Machine-learning estimates, not calculations

m-HfO2, extra Mn atom between lattice sites paired with one Cu atom in an interstitial position at nearest-neighbour distance by surrogate HSE06 (remark: shallow levels aren't counted) → +6/+5 thermodynamic level (from VBM) 1.17 eV